# Output of a DFT surrogate for materials that may not exist (not calculations)

Formula & Symmetry & Theory & Shear modulus of elasticity [GPa] \\
\hline
monoclinic ScZnSrTe3 & No. 11 & ML-r²SCAN+rVV10 & 20.7 \\
orthorhombic MgCsI3 & No. 62 & ML-r²SCAN+rVV10 & 9.0 \\
tetragonal Ge3Se4 & No. 121 & ML-r²SCAN+rVV10 & 14.0 \\
monoclinic Ti12Ca7RaO32 & No. 8 & ML-r2SCAN & 56 \\
monoclinic PdNiV6C5 & No. 12 & ML-r2SCAN & 125 \\
monoclinic Bi6Ca5H18 & No. 12 & ML-r2SCAN & 14.6 \\
tetragonal AuCdCuSiSe4 & No. 82 & ML-r2SCAN & 19.3 \\
orthorhombic Ru2Ti6NaN3O7 & No. 63 & ML-r2SCAN & 78 \\
trigonal In16Mg3Sr & No. 147 & ML-PBEsol & 8.4 \\
cubic InCr3N & No. 221 & ML-r2SCAN & 85 \\
TiW2Mn & F-43m & ML-r2SCAN & 99 \\
tetragonal Mn2Rb3F7 & No. 139 & ML-r²SCAN+U & 22.9 \\
tetragonal IrHfNd & No. 129 & ML-r2SCAN & 23.2 \\
orthorhombic TiAl2InO6 & No. 58 & ML-r²SCAN+U & 69 \\
tetragonal Ga2PdYb & No. 123 & ML-r2SCAN & 41.3 \\
cubic InPtCoZr & No. 216 & ML-r2SCAN & 67 \\
orthorhombic GaIn3Pt4Nb3Ta & No. 23 & ML-r²SCAN+rVV10 & 71 \\
Nb15AsP64 & C2 & ML-r2SCAN & 64 \\
tetragonal Ga2ZnCuLa & No. 139 & ML-r2SCAN & 48.7 \\
monoclinic SiSnTe2As4S4 & No. 4 & ML-r2SCAN & 6.9 \\
InMgNiFeO6 & Pc & ML-r²SCAN+U & 83 \\
tetragonal In3Pd4MgSr2 & No. 115 & ML-r2SCAN & 15.1 \\
hexagonal Pt4ZrSn & No. 191 & ML-r2SCAN & 58 \\
TaMo2N4 & Pmma & ML-r2SCAN & 188 \\